A fitted model's guesses for known or invented materials (not first-principles results):

## Sc$_{28}$Sn$_{7}$P$_{9}$Ru$_{2}$S$_{15}$ [P2]
ML-r2SCAN+rVV10 results
interband ε2 (1.5 eV): 13

## Ca$_{4}$Cd$_{2}$GaBi$_{8}$Sb$_{2}$Pb [P4/mmm]
ML-r2SCAN+rVV10 results
interband ε2 (1.5 eV): 28

## La$_{3}$Mg$_{2}$ScAlGa$_{2}$ [Pmmm]
ML-DFT (r2SCAN) results
interband ε2 (1.5 eV): 29

## Al9CuPt3Rh2 [P4/mmm]
ML-DFT (r2SCAN) results
interband ε2 (1.5 eV): 16

## Mg$_{6}$ZnAl$_{5}$ [P4/mmm]
ML-DFT (r2SCAN) results
interband ε2 (1.5 eV): 22

## TbNd$_{7}$Zn$_{8}$Cd$_{4}$ [R-3c]
ML-DFT (r2SCAN) results
interband ε2 (1.5 eV): 26

## Sc$_{3}$GaO [Pm-3m]
ML-DFT (r2SCAN) results
interband ε2 (1.5 eV): 24

## TmMgZn [P-62m]
ML-DFT (r2SCAN) results
interband ε2 (1.5 eV): 29